These calculated values have been blurred a little, so none is exact

4H-SiC (P63mc), C on Si's site next to interstitial N by approximate DFT-HSE06 (remark: the host may rearrange around C_Si–N_i(+3); C_Si–N_i can rearrange into a lower defect; N_i can rearrange into a lower defect) → complex binding energy (C_Si× + N_i•• + h⁺ -> (C_Si–N_i)•••, energy released on pairing) 3.94 eV
CuAu-I ordered InGaAs2, Ga monovacancy neighboring Te on the As site, atomically ordered alloy by approximate DFT-HSE06 (remark: v_Ga can rearrange into a lower defect) → complex binding energy (neutral defects, energy released on pairing) 1.41 eV
tetragonal tin monoxide (P4/nmm), interstitial Si diffusion, +2 charge state by approximate DFT-HSE06 (remark: r2SCAN's barrier changed by +0.76 eV from the smaller supercell to the larger, so it may not be converged in the cell's size; The r2SCAN search in 216 sites also met a path whose top is at only about 1.3 eV) → barrier to migration along the (0 0 1) plane 1.81 eV
TaC (Fm-3m), Zn migration by the vacancy mechanism, rock-salt, on Ta's site, paired with a vacancy of Ta by approximate DFT-r2SCAN (remark: The lowest form has the vacancy as far from the guest as the definition allows, so they may repel, and be kept together only by the definition) → three-dimensional migration energy 4.72 eV
bixbyite yttrium oxide, native O interstitial neighboring Al on the Y site by approximate DFT-HSE06 → complex binding energy (Al_Y× + O_i× -> (Al_Y–O_i)×, energy released on pairing) 0.35 eV
monoclinic HfO2 (P21/c), W on Hf's site next to interstitial O by approximate DFT-HSE06 (remark: the host may rearrange around W_Hf–O_i(-4); some electrons of W_Hf(-3) may be the host's own) → complex binding energy (EF at the CBM, energy released on pairing) -0.15 eV
Si2N2O (Cmc21), vacancy of O next to interstitial H by approximate DFT-HSE06 (remark: the atom fills the vacancy) → complex binding energy (V_O× + H_i• -> (V_O–H_i)•, energy released on pairing) 0.81 eV
monoclinic ZrO2 (P21/c), Nb on Zr's site next to Si on Zr's site by approximate DFT-HSE06 (remark: some electrons of Nb_Zr–Si_Zr(-2) may be the host's own) → complex binding energy (Nb_Zr′ + Si_Zr′ -> (Nb_Zr–Si_Zr)′′, energy released on pairing) -0.17 eV
silicon, interstitial Li diffusion, +1 charge state by approximate DFT-r2SCAN → three-dimensional migration energy 0.28 eV
tetragonal hafnium silicate (I4_1/amd), N on the O site neighboring F on the O site by approximate DFT-HSE06 → complex binding energy (F_O• + N_O•• -> (F_O–N_O)•••, energy released on pairing) -0.48 eV
diamond (carbon), substitutional Mg by approximate DFT-HSE06 → ε(1+/0) − Ev 1.55 eV
gallium nitride, Ga monovacancy neighboring Ca on the Ga site by approximate DFT-HSE06 (remark: the host may rearrange around Ca_Ga–v_Ga(-1); Ca_Ga–v_Ga can rearrange into a lower defect) → complex binding energy (Ca_Ga′ + V_Ga× -> (Ca_Ga–V_Ga)′, energy released on pairing) 0.49 eV
monoclinic HZO (Pc), O monovacancy neighboring W on the Hf site, atomically ordered alloy by approximate DFT-HSE06 → ε(4+/3+) − Ev 3.42 eV
β-gallium oxide (C2/m), V_Ga-mediated Ti_Ga diffusion, -2 charge state by approximate DFT-HSE06 → ΔEm ([0 1 0] direction) 2.49 eV
rhombohedral yttrium oxyfluoride (R-3m), interstitial Pd diffusion, neutral by approximate DFT-HSE06 → barrier to migration along the (0 0 1) plane 1.63 eV
zinc-blende boron nitride (F-43m), interstitial As diffusion, +5 charge state by approximate DFT-r2SCAN (remark: In r2SCAN a form with the displaced host atom further from the guest, or the host further rearranged, lies up to 1.0 eV below the lowest compact form) → three-dimensional migration energy 7.16 eV